Approximate values from a learned model (not simulated directly)

Calculations on the Fe5In(10-1) surface (space group P-1) with ML-DFT (r2SCAN) yield an electron work function of 4.09 eV.
With ML-r2SCAN+rVV10, we obtain for C8H4Cu2ClN5 (space group C2/c) a heat of formation of 0.08 eV atom⁻¹.
Calculations on melt-quenched amorphous (La2O3)0.272(HfO2)0.529(Ta2O5)0.199 with ML-r2SCAN+rVV10 (remark: a learned potential made the glass) yield a density of 7.83 g/cm3.
With ML-r2SCAN+rVV10 with HSE06 band edges, we obtain for Au(111) on Mg-ended KMgF3(001) (cubic perovskite structure) an electron injection barrier of 5.48 eV.